Estimated by a model fitted to DFT

compound & functional & remark & W_sep [J/m2] \\
\hline
film of Ta(111) on CuBr(111)A & surrogate r2SCAN+rVV10 & this method failed a lab check: work of separation & 2.7 \\
film of LaH2(111) on YCu5(10-10) & surrogate r2SCAN+rVV10 & - & 1.7 \\
Fd-3m LaRh2(100) on Pnnm InS(100) & surrogate r2SCAN+rVV10 & this method failed a lab check: work of separation & 2.2 \\
film of TiSb2(101) on Pd(100) & surrogate r2SCAN+rVV10 & - & 3.6 \\
P-3m1 Ta2C(01-11) on P-62m Pd2Si(0001) & surrogate r2SCAN+rVV10 & - & 3.5 \\
film of Sr2NI(11-20) on KSnAs(10-10) & surrogate r2SCAN+rVV10 & - & 0.7 \\
film of ErMg(111) on Ca4As2O(101) & surrogate r2SCAN+rVV10 & this method failed a lab check: work of separation & 1.4 \\
film of AcH2(111) on V3B4(001) & surrogate r2SCAN+rVV10 & - & 2 \\
film of YCo5(10-10) on TiAl3(112) & surrogate r2SCAN+rVV10 & - & 4.1 \\
film of CoGa(110) on BaBiO3(111) & surrogate r2SCAN+rVV10 & this method failed a lab check: work of separation & 1.9 \\
film of TiGe2(001) on SrHBr(001) & surrogate r2SCAN+rVV10 & this method failed a lab check: work of separation & 0.4 \\
film of HfSiS(001) on PbClF(001) & surrogate r2SCAN+rVV10 & this method failed a lab check: work of separation & 0.3 \\
Cr(110)/rutile-structured MgF2(110) & surrogate r2SCAN+rVV10 & this method failed a lab check: a work of adhesion's change between two substrates & 0.8 \\
Pbcn Mo2C(101) on Im-3m Li(100) & surrogate r2SCAN+rVV10 & - & 2.5 \\
I41md TaP(103) on Im-3m W(110) & surrogate r2SCAN+rVV10 & - & 4.3 \\
Pm-3m Ni3Si(111) on Pbcn FeAl3Si2(001) & surrogate r2SCAN+rVV10 & - & 3.5 \\